These calculated values have been blurred a little, so none is exact

approximate r2SCAN meta-GGA gives Br diffusing interstitially in germanium dioxide in P4_2/mnm, #136 (rutile, q=-1) an energy barrier for three-dimensional migration of 1.09 eV.
approximate HSE06 hybrid DFT predicts that the Mg-Ti pair (Mg(In)–Ti(In)) in bixbyite indium oxide in Ia-3, #206 has a trap level E_t − E_v (+/0) of 0.74 eV.
approximate HSE06 hybrid DFT predicts that the B-N pair (B(Si)–N(O)) in α-quartz silica in P3_221, #154 has an E_b (positive = bound) for B(Si)^{×} + N(O)^{×} → (B(Si)–N(O))^{×} of 1.48 eV.
approximate HSE06 hybrid DFT predicts that an oxygen divacancy (V(O)–V(O)) in A-lanthanum oxide has a trap depth E_c − E_t (3-/4-) of 0.13 eV.
approximate HSE06 hybrid DFT gives the Mg-Ta pair (Mg(Hf)–Ta(Hf)) in ferroelectric orthorhombic hafnium oxide a trap level E_t − E_v (-/2-) of 5.01 eV.
approximate HSE06 hybrid DFT gives the Al-S pair (Al(Ga)–S(O)) in beta-gallium oxide in C2/m, #12 (remark: the host may rearrange around Al_Ga–S_O(+4)) a trap depth E_c − E_t (4+/2+) of 2.83 eV.
approximate HSE06 hybrid DFT predicts that an Al-site vacancy in rhombohedral lanthanum aluminate in R-3c, #167 (remark: the host may rearrange around v_Al(+2); the host may rearrange around v_Al(+1); a lower state of v_Al(+2) may be missing) has a trap level E_t − E_v (2+/+) of -0.02 eV.
approximate r2SCAN meta-GGA predicts that Hf diffusing interstitially in calcium fluoride in Fm-3m, #225 (fluorite-type, q=+2, unpaired electrons: 2) has an energy barrier for three-dimensional migration of 3.2 eV.
approximate HSE06 hybrid DFT gives the Cl-N pair (Cl(Se)–N(Se)) in 2H-tungsten diselenide an E_b (positive = bound) for Cl(Se)^{•} + N(Se)′ → (Cl(Se)–N(Se))^{×} of 1.12 eV.
approximate HSE06 hybrid DFT gives the Nb-Si pair (Nb(Zr)–Si(Zr)) in monoclinic zirconia (remark: some electrons of Si_Zr(-2) may be the host's own) an E_b (positive = bound) for Nb(Zr)′ + Si(Zr)′′ → (Nb(Zr)–Si(Zr))′′′ of 0.07 eV.
approximate HSE06 hybrid DFT predicts that the Ca-Zr pair (Ca(Al)–Zr(Al)) in α-alumina has a trap level E_t − E_v (2+/+) of -0.1 eV.
approximate HSE06 hybrid DFT predicts that the Al-F pair (Al(Si)–F(i)) in 4H-silicon carbide has a trap level E_t − E_v (0/2-) of 1.89 eV.
approximate HSE06 hybrid DFT gives the C-vacancy pair (C(P)–V(P)) in zinc-blende indium phosphide in F-43m, #216 a trap level E_t − E_v (2+/0) of 0.77 eV.
approximate HSE06 hybrid DFT gives the C-N pair (C(Ga)–N(i)) in wurtzite gallium nitride a trap level E_t − E_v (3+/2+) of 0.45 eV.
approximate HSE06 hybrid DFT gives the Al-Al pair (Al(Sc)–Al(Sc)) in cubic scandium oxide in Ia-3, #206 an E_b (positive = bound) for Al(Sc)^{×} + Al(Sc)^{•} → (Al(Sc)–Al(Sc))^{•} of 0.7 eV.
approximate r2SCAN meta-GGA gives migration of the Li(Cd)–V(Cd) pair in cadmium telluride in F-43m, #216 (zinc-blende, q=-3) (remark: The guest and the vacancy have formal charges of one sign, so they may repel, and be kept together only by the definition) an energy barrier for three-dimensional migration of 0.88 eV.